Surrogate-model predictions

Compound	Symmetry	System	Theory	Remark	Result
4H-carborundum	-	Co<sub>i</sub>–P<sub>C</sub> center	estimated hybrid DFT (HSE06)	-	binding energy (positive if they attract) (Fermi level at mid-gap) -0.43 eV
sphalerite zinc telluride	-	C<sub>i</sub>–Al<sub>Zn</sub> center	ML-hybrid DFT (HSE06)	-	binding energy (positive if they attract) (Al_Zn(+1) + C_i(0) → Al_Zn–C_i(+1)) 0.39 eV
o-hafnium(IV) oxide	Pca2<sub>1</sub>	Si<sub>O</sub>–Fe<sub>Hf</sub> center	ML-hybrid DFT (HSE06)	-	binding energy (positive if they attract) (Fe_Hf(0) + Si_O(+6) → Fe_Hf–Si_O(+6)) 1.47 eV
MgO	Fm-3m	P on Mg's site next to Sc on Mg's site	estimated hybrid DFT (HSE06)	-	binding energy (positive if they attract) (between neutral defects) 1.97 eV
C	Fd-3m	Ge on C's site next to interstitial Ni	ML-estimated hybrid DFT (HSE06)	shallow levels aren't counted	transition level above valence band (+1/0) 2.13 eV
wurtzite aluminium nitride	-	Zn<sub>Al</sub>–Mn<sub>Al</sub> center	estimated hybrid DFT (HSE06)	shallow levels aren't counted	transition level below conduction band (0/-1) 3.75 eV
beta-Ga2O3	C2/m	C on O's site next to interstitial Fe	estimated hybrid DFT (HSE06)	shallow levels aren't counted	transition level above valence band (+6/+5) 1.44 eV
anatase (titanium(IV) oxide)	-	V<sub>Ti</sub>–Zn<sub>Ti</sub> center	estimated hybrid DFT (HSE06)	-	binding energy (positive if they attract) (between neutral defects) 0.98 eV
wurtzite zinc monoxide	-	zirconium diffusing interstitially, charge state +2	estimated hybrid DFT (HSE06)	-	migration barrier 1.22 eV
indium gallium zinc oxide	P2/m	Sr<sub>Ga</sub>–K<sub>In</sub> center, ordered alloy structure	ML-estimated hybrid DFT (HSE06)	shallow levels aren't counted	transition level below conduction band (+1/0) 2.27 eV
bixbyite yttrium sesquioxide	-	silicon diffusing interstitially, charge state +2	estimated DFT (r2SCAN)	-	migration barrier 1.72 eV
wurtzite gallium mononitride	-	H<sub>i</sub>–Se<sub>N</sub> center	estimated hybrid DFT (HSE06)	-	binding energy (positive if they attract) (Fermi level at the conduction band's bottom) 0.85 eV